At the ML-DFT (r2SCAN) level, LaMnPtO6 (P-31c) shows a d ln μ/d ln V of the magnetic moment μ of 0.6. At the ML-DFT (r2SCAN) level, Y3Fe2Mo4 (C2/m) shows a d ln μ/d ln V of the magnetic moment μ of 1.4.